Estimates for ideal, clean interfaces

Q: What does surrogate r2SCAN+rVV10 give for P63/mmc Tc(10-10) on P63mc ZnO(10-10) (remark: this method failed a lab check: work of separation)?
A: The work of separation is 2.23 J/m².

Task: estimate the surrogate r2SCAN+rVV10 result for tetragonal In(110)/cubic PdCu<sub>3</sub>(110).
Answer: work of separation 2.7 J/m²

Q: What does surrogate r2SCAN+rVV10 give for cubic LaRu<sub>2</sub>(110)/cubic ZrW<sub>2</sub>(110)?
A: The work of separation is 5.56 J/m².

Task: estimate the surrogate r2SCAN+rVV10 result for hexagonal NbN(10-12)/cubic PbS(100) (remark: this method failed a lab check: work of separation).
Answer: work of separation 2.77 J/m²

Q: What does surrogate r2SCAN+rVV10 give for hexagonal LaGa<sub>2</sub>(10-12)/rhombohedral KLaO<sub>2</sub>(10-14) (remark: this method failed a lab check: work of separation)?
A: The work of separation is 0.88 J/m².

Task: estimate the surrogate r2SCAN+rVV10 result for rhombohedral GaGeTe(0001)/cubic LiCl(100).
Answer: work of separation 0.22 J/m²

Q: What does surrogate r2SCAN+rVV10 give for cubic CaSe(100)/cubic GeTe(111)?
A: The work of separation is 0.4 J/m².

Task: estimate the surrogate r2SCAN+rVV10 result for cubic C(110)/cubic RbI(110).
Answer: work of separation 0.36 J/m²